Estimates for ideal, clean interfaces

P63/mmc Al5C3N(0001) on Fm-3m K2Te(110) by surrogate r2SCAN+rVV10 => work of separation 0.38 J/m²
Fm-3m DyH2(111) on Fd-3m LaNi2(100) by surrogate r2SCAN+rVV10 => work of separation 1.77 J/m²
TiW (111) [bcc (111)]/TiC (100) by surrogate r2SCAN+rVV10 => work of separation 3.28 J/m²
BaCu2Se2 (100)/KNdS2 (0001) by surrogate r2SCAN+rVV10 => work of separation 0.86 J/m²
SrAg5 (10-10)/Al (110) by surrogate r2SCAN+rVV10 => work of separation 1.84 J/m²
MoB (001)/Cs2PtCl6 (100) by surrogate r2SCAN+rVV10 (remark: this method failed a lab check: work of separation) => work of separation 0.24 J/m²
Fm-3m Cs2PtCl6(111) on Fm-3m Tl2PtCl6(111) by surrogate r2SCAN+rVV10 => work of separation 0.32 J/m²
AuZn (110)/AcCl3 (10-10) by surrogate r2SCAN+rVV10 (remark: this method failed a lab check: work of separation) => work of separation 0.35 J/m²
Th (111)/Rh (110) by surrogate r2SCAN+rVV10 => work of separation 5.3 J/m²
Pd2Ge (11-21)/LiCoO2 (0001) by surrogate r2SCAN+rVV10 (remark: this method failed a lab check: work of separation) => work of separation 1.02 J/m²
CaAg (010)/GaF3 (01-12) by surrogate r2SCAN+rVV10 (remark: this method failed a lab check: work of separation) => work of separation 1.73 J/m²
NbRh3 (100)/HoTl (111) by surrogate r2SCAN+rVV10 => work of separation 3.75 J/m²
TiRu (111)/Na3P (10-10) by surrogate r2SCAN+rVV10 (remark: this method failed a lab check: work of separation) => work of separation 1.59 J/m²
BaB2Se6 (001)/YScO3 (100) by surrogate r2SCAN+rVV10 => work of separation 0.5 J/m²
VN (100)/Cu3Al (021) by surrogate r2SCAN+rVV10 => work of separation 1.66 J/m²
MgAg (100)/AuSn4 (010) by surrogate r2SCAN+rVV10 => work of separation 1.46 J/m²